Estimates for ideal, clean interfaces

{"compound": "Ti2O (0001) deposited on ZrNi3 (0001)", "method": "ML-estimated r2SCAN+rVV10", "work of separation (WoS) [J m-2]": 4.7}
{"compound": "Zr (10-11) deposited on PtGeSe (010)", "method": "ML-estimated r2SCAN+rVV10", "remark": "this method failed a lab check: work of separation", "work of separation (WoS) [J m-2]": 3}
{"compound": "V (110) on a PtCoO2 (01−12) (delafossite type) substrate", "method": "ML-estimated r2SCAN+rVV10", "remark": "this method has passed no lab check, and failed one on pairs that react", "interfacial cleavage energy [J m-2]": 4.6}
{"compound": "Ta (110) on a HfO2 (111) (baddeleyite structure) substrate", "method": "ML-estimated r2SCAN+rVV10", "remark": "this method failed a lab check: a work of adhesion's change between two substrates", "interfacial cleavage energy [J m-2]": 2.3}
{"compound": "Pm-3m NdCd(100) on P-31m Ta2N(0001)", "method": "ML-estimated r2SCAN+rVV10", "work of separation (WoS) [J m-2]": 3.6}
{"compound": "Ti3AlC2 (0001) deposited on BaAgP (0001)", "method": "ML-estimated r2SCAN+rVV10", "remark": "this method failed a lab check: work of separation", "work of separation (WoS) [J m-2]": 0.8}
{"compound": "HoHg (110) deposited on Cs (100)", "method": "ML-estimated r2SCAN+rVV10", "work of separation (WoS) [J m-2]": 0.6}
{"compound": "V8N (110) deposited on RhTe (10-10)", "method": "ML-estimated r2SCAN+rVV10", "work of separation (WoS) [J m-2]": 3.4}
{"compound": "HfB12 (100) deposited on PdCu3 (100)", "method": "ML-estimated r2SCAN+rVV10", "work of separation (WoS) [J m-2]": 4}
{"compound": "RuB2 (001) deposited on NbTe4 (111)", "method": "ML-estimated r2SCAN+rVV10", "work of separation (WoS) [J m-2]": 2}
{"compound": "AlB2-type YSi2 (11-20) deposited on Tc (10-10)", "method": "ML-estimated r2SCAN+rVV10", "work of separation (WoS) [J m-2]": 3.5}
{"compound": "Al (100) deposited on ScTe (10-10)", "method": "ML-estimated r2SCAN+rVV10", "work of separation (WoS) [J m-2]": 0.6}